Machine-learning estimates, not calculations

When Ca on Hf's site next to interstitial C in monoclinic HfO2 is calculated with surrogate HSE06 (remark: shallow levels aren't counted), the transition level above valence band (+2/-1) is 3.37 eV.
We ran ML-predicted HSE06 on the In-on-Zn substitution as a nearest neighbour of one Se atom in place of a host O atom in wurtzite ZnO and found that its binding energy of the complex formed via In_Zn(+1) + Se_O(0) → In_Zn–Se_O(+1) is -0.08 eV.
We ran ML-predicted HSE06 on Ba migration by the vacancy mechanism in ZrO2 (P42/nmc) (tetragonal, on Zr's site, paired with a vacancy of Zr, charge -6) and found that its migration barrier is 3.07 eV.
When the nearest-neighbour pair of a single Mg atom replacing In and substitutional Fe on the In site in bixbyite In2O3 is calculated with ML-predicted HSE06 (remark: shallow levels aren't counted), the transition level above valence band (0/-1) is 1.18 eV.